# Values estimated by a neural network for real and hypothetical materials

Crystal & Symmetry & Case & Method & Remark & Result \\
\hline
AlF$_3$(01$\bar{1}$2)–Be(0001) interface & - & - & ML-r2SCAN+rVV10 with HSE06 band edges & - & electron injection barrier 2.5 eV \\
Mg$_2$CdB$_{30}$C$_6$N$_{24}$ & P$\bar{3}$, no. 147 & (01$\bar{1}$1)-oriented surface & ML-r2SCAN meta-GGA & - & ionization energy 4.7 eV \\
crystalline TaBaN$_2$ gate electrode on ZrO$_2$, with 7 O/nm² at the interface & - & - & ML-r2SCAN meta-GGA & a learned potential made the glass; this method failed a lab check & effective workfunction Φ$_{eff}$ 3.8 eV \\
Nb5Si2As & I4/mcm & - & ML-r2SCAN meta-GGA & - & Drude plasma frequency 4.1 eV \\